Machine-learning estimates for real and hypothetical materials (not first-principles results):

compound	theory	valence-band edge of MgS above that of AgCl [eV]
cubic MgS(100)/cubic AgCl(100) interface	ML-r2SCAN+rVV10 with HSE06 band edges	0.1